rocksalt AlN, Ti at the Al position (TiAl)
functional: ML-r²SCAN with HSE06 band edges
remark: further charges may be stable
transition level ε(0/+1) measured from the VBM: 2.8 eV

Hf3ZrO8 [R-3m], V on Zr's site
functional: ML-r²SCAN+rVV10 with HSE06 band edges
remark: further charges may be stable
transition level ε(0/+1) measured from the VBM: 2.1 eV

InS6Sm3 [No. 36], Ba at the In position (BaIn)
functional: ML-r²SCAN+rVV10 with HSE06 band edges
remark: further charges may be stable; 4f levels left out
transition level ε(0/+1) measured from the VBM: 0.6 eV

Ni3S8Ta2 [No. 55], vanadium at the Ta position
functional: ML-r²SCAN with HSE06 band edges
remark: further charges may be stable
transition level ε(0/+1) measured from the VBM: 0.2 eV

SbSe(AsSe4) [P212121], Sb on As's site
functional: ML-r²SCAN with HSE06 band edges
remark: further charges may be stable
transition level ε(0/+1) measured from the VBM: 0.2 eV

InLaO3 [No. 185], vacant O site (VO)
functional: ML-r²SCAN with HSE06 band edges
remark: further charges may be stable
transition level ε(0/+1) measured from the VBM: 3.0 eV

O4ScV [No. 88], Li in an interstitial position (Li_i)
functional: ML-HSE06 hybrid DFT
remark: further charges may be stable
transition level ε(0/+1) measured from the VBM: 2.8 eV

Be3InN3 [No. 123], vacant N site (VN)
functional: ML-DD-RSH-CAM
remark: further charges may be stable
transition level ε(0/+1) measured from the VBM: 2.4 eV

La2W2O9 [P-1], Fe on W's site
functional: ML-DD-RSH-CAM
remark: further charges may be stable
transition level ε(0/+1) measured from the VBM: 1.1 eV

Ca3N2 [Ia-3], interstitial Ca
functional: ML-HSE06 hybrid DFT
remark: further charges may be stable
transition level ε(0/+1) measured from the VBM: 2.1 eV

Ag2Mo2O7 [P-1], F on O's site
functional: ML-HSE06 hybrid DFT
remark: further charges may be stable
transition level ε(0/+1) measured from the VBM: 2.2 eV

AlP2Tl [No. 122], Pb at the Tl position (PbTl)
functional: ML-HSE06 hybrid DFT
remark: further charges may be stable
transition level ε(0/+1) measured from the VBM: 1.1 eV